Estimates, from a fitted model

Each compound, then its ML-estimated compression modulus [GPa]
Ge7Bi | 62
RbPrO2 | 75
Ca2Ta (R-3m, #166) | 33
K3Mn5O18SbSc6 | 130
LiAu3(VO3)2 | 120
Al0.51Ga0.49PO4 | 33
CsMgF3 | 44
La15ErO24 | 120